Formula; Theory; Energy per unit interface area [J m-2]
IrSi on 4H-SiC(000-1); ML-r²SCAN; 1.6
MnSi/diamond(001) interface; ML-r²SCAN; 4.5
Zr5Pb3/CdS(10-10) interface; ML-r²SCAN; -0.9
BeCu/ZnO(10-10) interface; ML-r²SCAN; -1.4
FeGe on AlN(0001); ML-r²SCAN; 2.4
PtBi/AlN(0001) interface; ML-r²SCAN; 2.0
PdPb2/Ga2AsSb(001) interface; ML-r²SCAN; 0.5
TaC/GaSb(001) interface; ML-r²SCAN; 1.6
Be5Au/Si(001) interface; ML-r²SCAN; 1.1
ErSb/Si(110) interface, with interfacial Li; ML-r²SCAN; 0.9
Pb/AlP(001) interface; ML-r²SCAN; 0.9
Gd on BeTe(001); ML-r²SCAN; -1.8
ZrPd3/GaP(001) interface; ML-r²SCAN; 1.0
Ti3Rh5/GaN(0001) interface; ML-r²SCAN; 1.7
TiAl3/Si(001) interface; ML-r²SCAN; 1.1
LuSi on GaAs(110); ML-r²SCAN; -0.3
ScP/c-BN(110) interface; ML-r²SCAN; 3.0
HfSn/AlSb(001) interface; ML-r²SCAN; 0.6
YNi3/AlN(0001) interface; ML-r²SCAN; 1.6
Mo2N/Si(111) interface, with interfacial S; ML-r²SCAN; 0.6
Hf2Pd/F-terminated diamond(110) interface; ML-r²SCAN; -3.6
ZrIr3 on ZnO(0001); ML-r²SCAN; -0.6
Zr2Ni/Ge(110) interface; ML-r²SCAN; -0.6
ErGa3 on Ga2AsP(001); ML-r²SCAN; 0.2
NbSi2 on BeTe(001); ML-r²SCAN; 1.6
PtPb4/ZnO(0001) interface; ML-r²SCAN; 1.0
AuGa2/GaN(000-1) interface; ML-r²SCAN; 1.3
Fe/AlAs(110) interface; ML-r²SCAN; 3.7
ZrIr3/InAlP2(001) interface; ML-r²SCAN; 0.2
YZn12 on Ge(001); ML-r²SCAN; 0.8
PtSn/InAlP2(001) interface; ML-r²SCAN; 0.8
VRh on β-Ga2O3(-201); ML-r²SCAN; 0.2